Surrogate-model predictions

Q: What does ML-estimated HSE06 give for Al replacing Ge paired with Zn replacing Ge in quartz-type GeO<sub>2</sub> (remark: shallow levels aren't counted)?
A: The (3-/2-) triple acceptor level above the valence band is 3.86 eV.

Task: estimate the estimated HSE06 result for Re on Ga's site next to a vacancy of O in beta-Ga2O3 (C2/m).
Answer: pair binding energy (Re<sub>Ga</sub><sup>•</sup> + V<sub>O</sub><sup>×</sup> -> (Re<sub>Ga</sub>-V<sub>O</sub>)<sup>•</sup>, positive if bound) 0.19 eV